interface between Sn(100) and ZrO2(001) (tetragonal zirconia type) / ML-r2SCAN+rVV10 with HSE06 band edges / electron barrier 1.07 eV